{"compound": "Pa6Nb5B2Sb9", "space_group": "I4/mmm, no. 139", "method": "ML-r2SCAN meta-GGA", "enthalpy of formation [eV atom⁻¹]": -0.58}
{"compound": "Na5O4(O2)", "space_group": "C2/m, no. 12", "method": "ML-HSEsol", "enthalpy of formation [eV atom⁻¹]": -1.01}
{"compound": "CaAl3GaC7", "space_group": "Cc, no. 9", "method": "ML-r2SCAN meta-GGA", "enthalpy of formation [eV atom⁻¹]": -0.07}
{"compound": "TaRh6In5", "space_group": "Cmmm", "method": "ML-r2SCAN meta-GGA", "enthalpy of formation [eV atom⁻¹]": -0.53}